Machine-learning estimates for materials that may not exist

ML-r2SCAN+rVV10 run on YAlO₃(001)–Mg(0001) interface (remark: this method failed a lab check) finished: work of adhesion (at most twice the metal's surface energy) = 1.06 J/m²
ML-r2SCAN+rVV10 run on rutile-type GeO₂(101)–TiAl(101) interface (remark: this method failed a lab check) finished: work of adhesion (at most twice the metal's surface energy) = 3.26 J/m²